AsIn$_{2}$Te (space group P-3m1, #164), at 300 K; ML-r²SCAN+rVV10; lattice thermal conductivity: 6.6 W/(m K)
CsAg2YCl6 (space group R3); ML-r²SCAN+rVV10; electron mass (along c): 0.48 m_e